Machine-learning estimates, not calculations

monoclinic HfO2, Mg occupying one Hf site and P on the Hf sublattice on neighbouring sites; surrogate HSE06; complex binding energy with E_F at the conduction band's bottom -0.76 eV
α-GaN, interstitial Be beside the Ga vacancy; ML-estimated HSE06 (remark: shallow levels aren't counted); +2/+1 charge-state transition energy above the VBM 0.02 eV
diamond cubic Si, Pd on Si's site next to a vacancy of Si; surrogate HSE06 (remark: shallow levels aren't counted); location of ε(-1/-2) above the valence band edge 0.82 eV
SiC (space group F-43m), Y migration by the vacancy mechanism, 3C, on C's site, paired with a vacancy of C, charge +1; surrogate r2SCAN; migration barrier 6.32 eV
cubic BN, interstitially diffusing Pd, q = 0; estimated HSE06; migration barrier 1.28 eV
rutile SnO2 (space group P42/mnm), 1NN complex of Ca occupying one Sn site with S at a site normally held by O; ML-predicted HSE06; equilibrium binding energy at mid-gap 2.77 eV
bulk 2H-WSe2, K at an interstitial site and Al at a site normally held by W on neighbouring sites; ML-predicted HSE06; fixed-charge binding energy for Al_W(-2) + K_i(+1) → Al_W–K_i(-1) 0.92 eV
alpha-Al2O3 (space group R-3c), La on Al's site next to Sn on Al's site; ML-HSE06 (remark: shallow levels aren't counted); +3/+2 charge-state transition energy above the VBM 0.03 eV
monoclinic ZrO2 (space group P21/c), vacancy on the Zr sublattice adjacent to Cu at an interstitial site; ML-HSE06 (remark: shallow levels aren't counted); -1/-2 charge-state transition energy above the VBM 1.8 eV
wurtzite AlN, Mg on Al's site next to interstitial Fe; estimated HSE06 (remark: shallow levels aren't counted); +1/0 charge-state transition energy above the VBM 1.83 eV
α-quartz SiO2, complex of Li in place of one Si atom and a Nb_Si substitution; ML-estimated HSE06 (remark: shallow levels aren't counted); transition level above valence band (+1/0) 1.11 eV
diamond, 1NN complex of Al at a site normally held by C with the Ga_C substitutional defect; surrogate HSE06; binding energy (Fermi level at the conduction band's bottom) -3.47 eV
In2O3 (space group Ia-3), Al on interstitial sites in the +1 charge state, bixbyite; ML-estimated HSE06; migration enthalpy 1.78 eV
InGaZnO4 (space group P2/m), substitutional Na on the Ga site and the Ge_Zn substitutional defect side by side, an ordered alloy; ML-estimated HSE06 (remark: shallow levels aren't counted); thermodynamic charge transition level (+1/0) from the valence band 0.48 eV
beta-Ga2O3, extra, interstitial Co atom paired with an O_i interstitial; estimated HSE06 (remark: shallow levels aren't counted); energy of the +1/0 transition above the valence band top 2.39 eV
hexagonal La2O3, one Li atom in an interstitial position and an interstitial Cr atom side by side; surrogate HSE06 (remark: shallow levels aren't counted); transition level for +4/+3 relative to the VBM 1.77 eV
beta-Si3N4 (space group P63/m), Sc_Si substitutional defect next to an extra Na atom between lattice sites; estimated HSE06; complex binding energy, Sc_Si(-1) + Na_i(+1) → Sc_Si–Na_i(0) 0.87 eV
diamond-cubic Ge, extra, interstitial K atom beside a F_i interstitial; ML-estimated HSE06; neutral complex dissociation energy 1.33 eV
α-quartz GeO2, nearest-neighbour configuration of S at a site normally held by O and a single O vacancy; estimated HSE06; complex binding energy for total charge +3 -0.55 eV
Cu2O (space group Pn-3m), N occupying one O site with P substituting for O as its nearest neighbour; ML-predicted HSE06 (remark: shallow levels aren't counted); transition level above valence band (+2/+1) 0.23 eV
zinc-blende GaAs (space group F-43m), Cd at a Ga site next to Si at a Ga site; ML-estimated HSE06; binding energy when E_F lies at mid-gap 0.34 eV